ML estimates (not first-principles results):

crystal & space group & case & theory & remark & valence band maximum below the vacuum level [eV] \\
\hline
ZnAs2Pb3S6O3 & P-1 & (010) surface, from the bulk band edges & ML-hybrid DFT (HSE06) & - & 6.13 \\
(101) Ca$_{4}$MgNiW$_{2}$O$_{12}$ surface & P$\bar{1}$, triclinic & from the bulk band edges & ML-hybrid DFT (HSE06) & - & 5.69 \\
(11$\bar{1}$) Ca$_{5}$Th$_{2}$N$_{6}$ surface & C2/c, monoclinic & from the bulk band edges & ML-DFT (r2SCAN) & - & 2.58 \\
(100) Zn$_{16}$HfTi$_{7}$O$_{32}$ surface & C2/m, monoclinic & from the bulk band edges & ML-hybrid DFT (HSE06) & - & 6.87 \\
(100) MgCdZn$_{2}$S$_{4}$ surface & I$\bar{4}$, tetragonal & from the bulk band edges & ML-DFT (r2SCAN) & - & 6.81 \\
Li$_{3}$PO$_{4}$ (trilithium phosphate) & C2/c, monoclinic & (20$\bar{1}$) slab, from the bulk band edges & ML-hybrid DFT (HSE06) & - & 7.21 \\
Fr2AgBiCl6 & Fm-3m & (110) surface, from the bulk band edges & ML-hybrid DFT (HSE06) & - & 6.32 \\
(010) Cs$_{2}$MnSnS$_{4}$ surface & Pca2$_{1}$, orthorhombic & from the bulk band edges & ML-r2SCAN+rVV10 & - & 4.04 \\
NaWO$_{2}$(AsO$_{4}$) & Pna2$_{1}$, orthorhombic & (011) slab, from the bulk band edges & ML-DFT (r2SCAN) & - & 8.24 \\
(110) AgFe$_{2}$S$_{3}$ surface & Cmce, orthorhombic & from the bulk band edges & ML-r2SCAN+rVV10 & - & 6.03 \\
KYP$_{2}$O$_{7}$ (potassium yttrium diphosphate) & Cm, monoclinic & (110) slab, from the bulk band edges & ML-hybrid DFT (HSE06) & - & 7.82 \\
(02$\bar{2}$1) NaSmS$_{2}$ surface & R$\bar{3}$m, rhombohedral & from the bulk band edges & ML-hybrid DFT (HSE06) & 4f levels left out & 5.77 \\
(100) BaGe(AsO$_{4}$)$_{2}$ surface & C2/m, monoclinic & from the bulk band edges & ML-DFT (r2SCAN) & - & 9.28 \\
Ca2AcNbO6 & C2/m & (001) surface, from the bulk band edges & ML-hybrid DFT (HSE06) & - & 4.52 \\
(0001) Fe$_{6}$TeO$_{12}$ surface & R$\bar{3}$, rhombohedral & from the bulk band edges & ML-hybrid DFT (HSE06) & - & 8.00 \\
BaLaAlHfO6 & R3 & (0001) surface, from the bulk band edges & ML-DFT (r2SCAN) & - & 4.63 \\
(100) GdRhO$_{3}$ surface & P2$_{1}$/c, monoclinic & from the bulk band edges & ML-DFT (r2SCAN) & - & 4.19 \\
(010) BaLi$_{2}$SnSe$_{2}$O$_{2}$ surface & P$\bar{1}$, triclinic & from the bulk band edges & ML-hybrid DFT (HSE06) & - & 5.80 \\
(001) In$_{2}$SbAs surface & I$\bar{4}$2d, tetragonal & from the bulk band edges & ML-hybrid DFT (HSE06) & - & 4.79 \\
(100) Sb$_{2}$SiO$_{5}$ surface & Cmc2$_{1}$, orthorhombic & from the bulk band edges & ML-hybrid DFT (HSE06) & - & 7.62 \\
(211) MgBeF$_{4}$ surface & Pnma, orthorhombic & from the bulk band edges & ML-DFT (r2SCAN) & - & 10.29 \\
V4Sn2Pd9Se8S16 & P-1 & (1-20) surface, from the bulk band edges & ML-hybrid DFT (HSE06) & - & 6.20 \\
(101) chalcopyrite MgSnP$_{2}$ surface & - & from the bulk band edges & ML-r2SCAN+rVV10 & - & 4.91 \\
(001) CsBi(CO$_{3}$)$_{2}$ surface & C2/c, monoclinic & from the bulk band edges & ML-hybrid DFT (HSE06) & - & 6.80 \\